Surrogate-model predictions

| Formula | System | Functional | Migration barrier [eV] |
|---|---|---|---|
| 3C-SiC | Ti on interstitial sites carrying total charge 0 | estimated r2SCAN | 2.18 |